Within ML-r2SCAN+rVV10, amorphous Ge0.45B0.41La0.14O0.531N0.796 (remark: a learned potential made the glass) is found to have a formation energy E_f of -1.35 eV per atom. Within ML-r2SCAN+rVV10, amorphous Hf86B14 oxide (remark: a learned potential made the glass) is found to have a formation energy E_f of -3.59 eV per atom. amorphous 52.7Bi2O3·47.3ZnO was studied in ML-r2SCAN+rVV10 (remark: a learned potential made the glass), where its formation energy E_f equals -1.32 eV per atom. Within ML-r2SCAN+rVV10, amorphous Co35N31H34 (mass density 1.892 g cm⁻³) (remark: a learned potential made the glass) is found to have a formation energy E_f of 0.10 eV per atom. Within ML-r2SCAN+rVV10, amorphous Ga12As10Se78 (remark: a learned potential made the glass) is found to have a formation energy E_f of -0.13 eV per atom. amorphous 72.5Sc2O3·11La2O3·16.5TiO2 was studied in ML-r2SCAN+rVV10 (remark: a learned potential made the glass), where its formation energy E_f equals -3.75 eV per atom. Within ML-r2SCAN+rVV10, amorphous 63.7Ta2O5·13.3Al2O3·23GeO2 (remark: a learned potential made the glass) is found to have a formation energy E_f of -2.89 eV per atom. melt-quenched amorphous Si0.49Al0.3Hf0.21OxNy (N/(N+O) = 0.45) was studied in ML-r2SCAN+rVV10 (remark: a learned potential made the glass), where its formation energy E_f equals -2.27 eV per atom.